Estimated by a model fitted to DFT

theta-aluminum(III) oxide, Hf–W defect pair (Hf(Al)–W(Al)) | ML-HSE06 (remark: shallow levels aren't counted) | (3+/2+) thermodynamic transition level below the conduction band edge 4.33 eV